La₈Nb₃Fe₄Sn₁₀Mo (space group P4/mmm, no. 123) was studied in ML-r²SCAN, where its reflectance at 550 nm equals 48.8 %.